Approximate values from a learned model for real and hypothetical materials:

Crystal  Space group  Case  Functional  Remark  Result
TiAl3Cu8Pt4  Pmm2  -  ML-r2SCAN  -  B_0 183 GPa
Zn3TeSe2O4  I2_13  interstitial Zn (Zn_i), at the chemical potential limit most favorable to the defect  ML-r2SCAN with HSE06 band edges  further charges may be stable  formation energy (E_F = E_g/2) 2.23 eV
Fm-3m BaO(100) on Pn-3m SiC2N4(100)  -  -  ML-r2SCAN+rVV10  this method failed a lab check  work of interfacial separation 1.16 J m-2
InAs0.9375P0.0625/In0.3125Al0.6875As0.8125Sb0.1875 heterostructure grown on GaAs0.5625Sb0.4375(110)  -  -  ML-HSE06+SOC  this method failed a lab check  conduction-band offset (In0.3125Al0.6875As0.8125Sb0.1875 minus InAs0.9375P0.0625) 0.85 eV
Fd-3m YIr2(100) on P4/mmm CoPt(101), fit 2  -  -  ML-r2SCAN+rVV10  this method failed a lab check  work of interfacial separation 3.84 J m-2
a-Co–B (93 at.% Co and 7 at.% B)  -  -  ML-r2SCAN  a learned potential made the glass; the modulus is about 15% above a fully relaxed glass's  Young's modulus (Y) 157 GPa
BaAg3Sc2  Cmce  -  ML-r2SCAN  -  estimated band gap 0.00 eV
two-layer ZrTeO slab  -  -  ML-r2SCAN+rVV10  this method failed a lab check  interlayer separation energy 0.309 J m-2
MnHfS3  R-3  (10-14) surface, from the bulk band edges  ML-HSE06  -  IP 6.46 eV
Hg2Zn7O9  P-1  (1-21) surface, from the bulk band edges  ML-HSE06  -  IP 6.63 eV
Ca2TlInFe2O8  C2/m  -  ML-HSE06  -  ε_inf 4.10
LaInO3/Ba0.5Sr0.5Hf0.25Ti0.75O3 heterostructure grown on SrSnO3(001)  -  -  an ML model of a dielectric-dependent hybrid+SOC  this method failed a lab check  conduction-band offset (Ba0.5Sr0.5Hf0.25Ti0.75O3 minus LaInO3) -1.48 eV
Ti2AlC/SiGe (110) interface  -  -  ML-r2SCAN  -  interface energy E_int -0.17 J m-2
Na2Li2ZrGeO6  Cmc2_1  -  ML-r2SCAN+rVV10  -  shear modulus G 48.0 GPa
Tb2Ir3Ga(010)  Pmn2_1  -  ML-r2SCAN  -  workfunction 3.68 eV
Pd5In3 on ZnTe(110)  -  -  ML-r2SCAN  -  interface energy E_int 0.82 J m-2